Estimated by a model fitted to DFT

crystal & theory & remark & work of separation W_sep [J m⁻²] \\
\hline
film of tetragonal ZrH2 (101) on hexagonal GaN (11-20) & ML-estimated r2SCAN+rVV10 & this method failed a lab check: work of separation & 1.8 \\
film of orthorhombic Cu3Sn (100) on fcc Pt (100) & ML-estimated r2SCAN+rVV10 & - & 3.8 \\
film of rhombohedral RbNdSe2 (10-14) on half-Heusler YPtSb (110) & ML-estimated r2SCAN+rVV10 & - & 0.8 \\
film of orthorhombic ScGe (010) on monoclinic HfTe3 (001) & ML-estimated r2SCAN+rVV10 & - & 1.3 \\
Li (110) coating on Ti-terminated Ti2GaC (0001) (211 MAX structure) & ML-estimated r2SCAN+rVV10 & this method has passed no lab check, and failed one on pairs that react & 2.1 \\
film of cubic BaSnO3 (110) on perovskite SrBiO3 (010) & ML-estimated r2SCAN+rVV10 & - & 2.4 \\
film of trigonal TiTe2 (0001) on L12 VRh3 (100) & ML-estimated r2SCAN+rVV10 & - & 2 \\
I4/mmm TiH2(101) on P21/c NdS2(100) & ML-estimated r2SCAN+rVV10 & this method failed a lab check: work of separation & 1 \\
film of tetragonal Nb5Se4 (110) on tetragonal HfO2 (001) & ML-estimated r2SCAN+rVV10 & this method failed a lab check: work of separation & 1.1 \\
film of L12 Ni3Si (111) on SiO2 (101) (P4_12_12) & ML-estimated r2SCAN+rVV10 & this method failed a lab check: work of separation & 2.2 \\
Au(001) on SrF2(111) (fluorite structure) & ML-estimated r2SCAN+rVV10 & this method failed a lab check: a work of adhesion's change between two substrates & 0.5 \\
film of hexagonal LaZn5 (10-10) on orthorhombic LaRh (010) & ML-estimated r2SCAN+rVV10 & - & 2.2 \\
Pm-3m HoMg(100) on P63/mmc Mo2GaC(0001) & ML-estimated r2SCAN+rVV10 & - & 3.5 \\
Pnma LaInO3(110) on Cmcm DyCl3(021) & ML-estimated r2SCAN+rVV10 & - & 0.8 \\
P6/mmm NdGa2(0001) on Fm-3m Cs2TeBr6(111) & ML-estimated r2SCAN+rVV10 & this method failed a lab check: work of separation & 1.7 \\
film of body-centered tetragonal In (001) on hexagonal Hf5Ge3 (10-10) & ML-estimated r2SCAN+rVV10 & - & 2.6 \\
film of orthorhombic V2B3 (010) on perovskite Ti3AlC (100) & ML-estimated r2SCAN+rVV10 & - & 6.3 \\
film of cubic YPt3 (111) on trigonal MgAl2C2 (0001) & ML-estimated r2SCAN+rVV10 & this method failed a lab check: work of separation & 2.4 \\
film of orthorhombic TiGe2 (111) on tetragonal NbPd3 (001) & ML-estimated r2SCAN+rVV10 & - & 3.5 \\
film of hexagonal WC (10-10) on monoclinic CuNbO3 (110) & ML-estimated r2SCAN+rVV10 & this method failed a lab check: work of separation & 1.6 \\
film of orthorhombic KAs (001) on cubic BP (100) & ML-estimated r2SCAN+rVV10 & - & 1 \\
film of rock-salt LaBi (100) on tetragonal AcOBr (001) & ML-estimated r2SCAN+rVV10 & this method failed a lab check: work of separation & 0.2 \\
film of cubic RuAl (110) on hexagonal SrAs (10-10) & ML-estimated r2SCAN+rVV10 & this method failed a lab check: work of separation & 2.3 \\
Im-3m Nb(110) on Im-3m K(100) & ML-estimated r2SCAN+rVV10 & - & 0.8 \\